Calculated results with some random noise added

monoclinic ZrO2, Hf on the Zr site next to a Ti_Zr substitution by approximate HSE06 → -1/-2 level relative to the VBM 5 eV